# Surrogate-model predictions

| crystal | symmetry | method | result |
|---|---|---|---|
| Mg2TlO4 | I-4 | ML-r2SCAN and HSE06 | electronic permittivity 3.74 |
| caesium calcium chloride | C222_1, No. 20 | ML-r2SCAN and r2SCAN+rVV10 | electronic permittivity 2.65 |
| C2 Li1 N4 Sc1 | Pbcn, No. 60 | ML-DFT (r2SCAN) | electronic permittivity 4.15 |
| La2 Li3 Nd1 O6 | Pm, No. 6 | ML-r2SCANh | electronic permittivity 3.88 |
| Hf1 La1 O8 Ru1 Sb1 | Pc, No. 7 | ML-hybrid DFT (HSE06) | electronic permittivity 4.66 |
| Ba1 Lu2 Se4 | Pnma, No. 62 | ML-DFT (r2SCAN) | electronic permittivity by r2SCAN 6.26 |
| B3 O6 Tm1 | Ibam, No. 72 | ML-hybrid DFT (HSE06) | electronic permittivity 2.96 |
| PrOBr | P4/nmm | ML-r2SCAN and r2SCAN+rVV10 | electronic permittivity 4.19 |
| Pb2MoO4(SO4) | I-4 | ML-DFT (r2SCAN) | electronic permittivity by r2SCAN 4.33 |
| Bi2 Ca7 O12 Sn1 | P-1, No. 2 | ML-DFT (r2SCAN) | electronic permittivity by r2SCAN 4.21 |
| strontium nickelate | R32, No. 155 | ML-hybrid DFT (HSE06) | electronic permittivity 5.79 |
| BaSr2GeO4(O2) | Cmc21 | ML-r2SCAN and r2SCAN+rVV10 | electronic permittivity 3.18 |
| F8 Fr3 Te1 | I-42m, No. 121 | ML-hybrid DFT (HSE06) | electronic permittivity 2.39 |
| Ce1 K2 Sc2 Se6 | Cmcm, No. 63 | ML-r2SCAN+rVV10 and PBEsol+U | electronic permittivity 7.19 |
| hafnium molybdate | C2/m, No. 12 | ML-DFT (r2SCAN) | electronic permittivity 3.98 |
| olivine-type calcium thiosilicate | - | ML-HSEsol | electronic permittivity 3.99 |
| Al1 B3 O7 Sr1 | Cmme, No. 67 | ML-hybrid DFT (HSE06) | electronic permittivity 2.98 |
| Al1 As1 Se1 Zn1 | R3m, No. 160 | ML-hybrid DFT (HSE06) | electronic permittivity 7.07 |
| As8 Hg1 Si4 Zn3 | P-4, No. 81 | ML-DFT (r2SCAN) | electronic permittivity 11.9 |
| FeCd2Si3As6 | I212121 | ML-DFT (r2SCAN) | electronic permittivity by r2SCAN 13.7 |
| Ca1 Ge2 O7 V1 | Pm, No. 6 | ML-hybrid DFT (HSE06) | electronic permittivity 3.66 |
| Al6 O16 W1 Zn4 | P-1, No. 2 | ML-DFT (r2SCAN) | electronic permittivity 3.60 |
| Ac2 Hf1 N6 S2 Ti3 | I4/mmm, No. 139 | ML-hybrid DFT (HSE06) | electronic permittivity 9.4 |
| Cs1 Na1 O4 W1 | C2/c, No. 15 | ML-DFT (r2SCAN) | electronic permittivity by r2SCAN 2.55 |